Estimates, from a fitted model

Each compound, then its ML-estimated index of refraction
Cu₃Cr(SeO₃)₂O₂I: 2.2
SiO₁.₈S₀.₂: 1.6
P1̄ Nd₃AuO₆: 2.2
LiRbSeO₄: 1.5
NaFeHPO₅: 1.8
Lu₃Co₅O₁₂: 2.4
K₃LaCl₆: 1.6
Ba3Al2Zr3O12: 2.0
K₂CrS₄: 2.2
AlH10N2Cl5O: 1.6
NaIn(SnO₃)₂: 2.0
Pb₀.₅₅₂Cd₀.₂₇₃Eu₀.₀₀₁₇Sr₀.₁₇₃₂F₂: 1.7
AuBrO: 2.9
PdBr₈N₂Cl₂F₁₂: 1.8
Pnma HoTeBrO₃: 1.9
NaClF4: 1.4
Fm3̄m (NF₄)₂PtCl₆: 1.7
Cs₃K₂I₅: 1.7
Ni₂Se₇: 3.9
BrCl₂.₂₅F₀.₇₅: 1.9
N₂H₈Te₀.₉Sn₀.₁Cl₆: 1.8
KSmGeO₄: 1.8
Ba₂TeO₄: 1.9
CsCuF₃: 1.6
KNbCl6: 1.9
NaCs(CO)₂: 1.7
Si(Fe₃O₅)₄: 2.5
Cs₃Pb₂Cl₃O₁₆: 1.6
NiP₄H₁₈C₂S₂O₁₅: 1.6
CsB2I6Br: 2.0
F4̄3m CdTe₀.₉S₀.₁: 2.7
KCu₂H₃Br₂O₈F₂: 1.7